Machine-learning estimates, not calculations

Q: What does ML-estimated r2SCAN+rVV10 give for tetragonal Ti5Se4 (100) with a tetragonal Pt2Si (101) overlayer?
A: The ideal work of separation (W_sep) is 1.23 J/m^2.

Task: estimate the ML-estimated r2SCAN+rVV10 result for Pm-3m Ti3AlN(100) on Fm-3m MgO(100) (remark: this method failed a lab check: work of separation).
Answer: ideal work of separation (W_sep) 2.4 J/m^2

Q: What does ML-estimated r2SCAN+rVV10 give for a film of Cr (110) on HfSiO4 (101) (zircon type) (remark: this method failed a lab check: a work of adhesion's change between two substrates)?
A: The separation work is 1.63 J/m^2.

Task: estimate the ML-estimated r2SCAN+rVV10 result for trigonal ZrTe2 (0001) with an orthorhombic SrSn (010) overlayer.
Answer: ideal work of separation (W_sep) 0.91 J/m^2

Q: What does ML-estimated r2SCAN+rVV10 give for tetragonal V8N (100) with a tetragonal ZrAl3 (001) overlayer?
A: The ideal work of separation (W_sep) is 4.3 J/m^2.

Q: What does ML-estimated r2SCAN+rVV10 give for a film of Ta (110) on W-terminated WC (0001) (tungsten carbide type) (remark: this method has passed no lab check, and failed one on pairs that react)?
A: The separation work is 5.59 J/m^2.

Q: What does ML-estimated r2SCAN+rVV10 give for cubic HfO2 (111) with a 4H SiC (0001)B overlayer?
A: The ideal work of separation (W_sep) is 2.13 J/m^2.

Task: estimate the ML-estimated r2SCAN+rVV10 result for rhombohedral Ni3Se2 (10-11) with a hexagonal Mg (10-11) overlayer.
Answer: ideal work of separation (W_sep) 1.38 J/m^2